compound; space group; case; functional; remark; result
Ti4BeZn3N8; R3; N vacancy; ML-r²SCAN with HSE06 band edges; further charges may be stable; Ec − ε(0/−) 0.51 eV
Ca2Ru2Pt; Immm; -; ML-r2SCAN; -; wavelength of the reflectance dip 545 nm